A fitted model's guesses for known or invented materials.

ML-r2SCAN with hybrid band edges predicts that amorphous Ti0.9P0.1O2.05 on Ge (remark: a learned potential made the glass; this method failed a lab check) has a conduction band offset (CBO, Ti0.9P0.1O2.05 relative to Ge) of 1.24 eV.

ML-r2SCAN with hybrid band edges predicts that amorphous Nb0.7Hf0.3O2.35 on Si (remark: a learned potential made the glass; this method failed a lab check) has a conduction band offset (CBO, Nb0.7Hf0.3O2.35 relative to Si) of 0.34 eV.

ML-r2SCAN with hybrid band edges gives a film of a-Ga0.6Ti0.4O1.7 on 1L-MoS2 (remark: a learned potential made the glass; this method failed a lab check) a conduction band offset (CBO, Ga0.6Ti0.4O1.7 relative to MoS2) of 1.02 eV.

ML-r2SCAN with hybrid band edges predicts that a film of a-Si0.8Be0.2O1.8 on silicon (remark: a learned potential made the glass; this method failed a lab check) has a conduction band offset (CBO, Si0.8Be0.2O1.8 relative to Si) of 3.04 eV.

ML-r2SCAN with hybrid band edges predicts that a film of a-GeO1.71N0.19 on 1L-WSe2 (remark: a learned potential made the glass; this method failed a lab check) has a conduction band offset (CBO, Ge1O1.71N0.19 relative to WSe2) of -0.24 eV.

ML-r2SCAN with hybrid band edges predicts that a film of a-Si0.7Hf0.3O2 on indium arsenide (remark: a learned potential made the glass; this method failed a lab check) has a conduction band offset (CBO, Si0.7Hf0.3O2 relative to InAs) of 4.68 eV.

ML-r2SCAN with hybrid band edges predicts that a film of a-TiO1.71N0.19 on silicon (remark: a learned potential made the glass; this method failed a lab check) has a conduction band offset (CBO, Ti1O1.71N0.19 relative to Si) of -0.06 eV.

ML-r2SCAN with hybrid band edges gives a film of a-Be0.7Mg0.3O on Ge7Sn (remark: a learned potential made the glass; this method failed a lab check) a conduction band offset (CBO, Be0.7Mg0.3O1 relative to Ge7Sn) of 3.86 eV.